Please note that all values here are machine-learned estimates of the indicated method's results, not actual calculations or measurements. Some random noise has been added.

Method: ML-hybrid DFT (HSE06); property: pairing energy (isolated neutral defects minus neutral pair, positive if bound); structure: a defect pair in single-layer MoSe$_2$ with one Ru atom adsorbed on the sheet next to Na at a site normally held by Mo; value: 2.7 eV.
The short answer is that the ML-r²SCAN+rVV10 work of separation (relaxed, with the impurity staying on whichever surface gives the lower energy) for Li(110) bonded to TaN-terminated ε-Fe2N-structured Ta$_2$N(-12-11) with 3.9 atoms of O per square nanometre in between (remark: this method has passed no lab check, and failed one on pairs that react) is 2.0 J m-2.
Checked the ML-hybrid DFT (HSE06) E_b (neutral pair from neutral constituents, positive if bound) for a vacancy of O next to Au on Be's site in wurtzite BeO (P63mc) and got 7.32 eV.
Property: segregation energy per dopant atom; system: an interface between a-Dy$_{0.6}$Hf$_{0.4}$O$_{1.7}$ and SiGe$_3$(001) containing one Ru atom in an interstitial position (remark: an idealized interface; a learned potential made the glass); ML-DFT (r2SCAN) value: about -1.76 eV.
The ML-hybrid DFT (HSE06) number for the binding energy (positive if they attract) (between neutral defects) of the S-Cu pair (S_Si–Cu_i) in silicon is 0.6 eV.
What does ML-hybrid DFT (HSE06) give for the pair binding energy (isolated defects minus complex) for neutral pair from neutral constituents of Bi on Se's site next to Mg on Zn's site in zinc-blende ZnSe (F-43m)? -0.3 eV.
The E_b for neutral pair from neutral constituents (positive if bound) for the complex formed by a Br dopant on an O site and a Cd dopant on a Hf site in ferroelectric orthorhombic HfO₂, according to ML-hybrid DFT (HSE06), is 5.86 eV.
